Machine-learning estimates for possibly hypothetical materials (not first-principles results)

crystal	space group	functional	electrical resistivity at 300 K [uOhm cm]
tetragonal LaMgIn3	I-4m2	ML-DFT (r2SCAN)	36.3
Ca2YO3	Immm	ML-DFT (PBEsol)	17.7
hexagonal Zr2BeBO	P6_3/mmc	ML-DFT (r2SCAN)	23.5
tetragonal LiPrTiSbS2	P4/nmm	ML-DFT (r2SCAN)	49